Properties predicted by machine learning for materials that may not exist (not calculations):

At the ML-HSE level, NbNiOs (Pnma) shows a predicted band gap of 0.00 eV.

According to ML-HSE, K3Lu(VO4)2 (P-3) has a predicted band gap of 5.10 eV.

At the ML-HSE level, Al<sub>2</sub>GaTe<sub>6</sub>As<sub>3</sub> (R-3m) shows a predicted band gap of 0.00 eV.

At the ML-HSE level, LaGd5Al6O18 (P321) shows a predicted band gap of 6.11 eV.

At the ML-GW (G0W0@r2SCAN) level, Ca<sub>2</sub>P<sub>2</sub>O<sub>7</sub>·H<sub>2</sub>O (P2<sub>1</sub>/c) shows a predicted band gap of 9.12 eV.

At the ML-HSE level, CoOsS4 (P21/c) shows a predicted band gap of 0.07 eV.

According to ML-PBE0, CaBi<sub>2</sub>Al<sub>2</sub>O<sub>7</sub> (R32) has a predicted band gap of 5.27 eV.

At the ML-DD-r2SCANH with spin-orbit coupling level, Cs3Y2NpW2S14 (C2/m) shows a predicted band gap of 2.13 eV.

At the ML-HSE level, TaNbIr<sub>2</sub>S<sub>6</sub> (Pc) shows a predicted band gap of 0.36 eV.

At the ML-HSE level, Ta2SbS10 (P21212) shows a predicted band gap of 1.58 eV.

At the ML-HSE level, Zr<sub>3</sub>OsO<sub>8</sub> (Pca2<sub>1</sub>) shows a predicted band gap of 1.90 eV.

At the ML-HSE level, IV3O8 (P2/m) shows a predicted band gap of 0.95 eV.